Estimates for ideal, clean interfaces

Q: What does surrogate r2SCAN+rVV10 give for Fd-3m YPt2(110) on P-4m2 CdZnTe2(100) [zincblende (110)] (remark: this method failed a lab check: work of separation)?
A: The interface separation energy is 1.3 J/m2.

Task: estimate the surrogate r2SCAN+rVV10 result for Ag2GeO3 (011) [P2_12_12_1] with a PtIn2 (110) [Fm-3m] overlayer (remark: this method failed a lab check: work of separation).
Answer: interface separation energy 1.9 J/m2

Q: What does surrogate r2SCAN+rVV10 give for Ca4Bi2O (001) [I4/mmm] with a WSe2 (0001) [P6_3/mmc] overlayer?
A: The interface separation energy is 0.4 J/m2.

Q: What does surrogate r2SCAN+rVV10 give for Ga4GeO8 (20-1) [C2/m] with an Al (100) [Fm-3m] overlayer (remark: this method failed a lab check: work of separation)?
A: The interface separation energy is 0.8 J/m2.

Task: estimate the surrogate r2SCAN+rVV10 result for TiAl (101) on a rutile-type OsO2 (101) substrate (remark: this method has passed no lab check, and failed one on pairs that react).
Answer: work of interfacial separation per unit area 4.8 J/m2

Q: What does surrogate r2SCAN+rVV10 give for PtS (110) [P4_2/mmc] with a Cu2CdSiS4 (110) [Pmn2_1] overlayer?
A: The interface separation energy is 0.7 J/m2.

Q: What does surrogate r2SCAN+rVV10 give for CoGe2 (111) [Cmce] with a NbN (10-10) [P-6m2] overlayer?
A: The interface separation energy is 1.5 J/m2.

Q: What does surrogate r2SCAN+rVV10 give for Sr3Sn2O7 (100) [Cmcm] with a CuBSe2 (110) [I-42d] overlayer?
A: The interface separation energy is 0.4 J/m2.

Task: estimate the surrogate r2SCAN+rVV10 result for Ta5Ge3 (110) [I4/mcm] with a Hf3Si2 (110) [P4/mbm] overlayer.
Answer: interface separation energy 4.5 J/m2

Task: estimate the surrogate r2SCAN+rVV10 result for Co (0001) on a FeSi-type CoSi (110) substrate (remark: this method has passed no lab check, and failed one on pairs that react).
Answer: work of interfacial separation per unit area 3.6 J/m2

Task: estimate the surrogate r2SCAN+rVV10 result for Pm-3m FeRh(100) on C2/m Ni3Sn4(100).
Answer: interface separation energy 3.8 J/m2

Q: What does surrogate r2SCAN+rVV10 give for Ti (10-11) [P6_3/mmc] with a Th (111) [Fm-3m] overlayer?
A: The interface separation energy is 2.9 J/m2.